Predictions of a model fitted to DFT:

| crystal | symmetry | functional | energy by which FM order is favored over the best competing order [meV per magnetic atom] |
|---|---|---|---|
| Fe6Co2As7P | P2/m | ML-DFT-r2SCAN | -39 |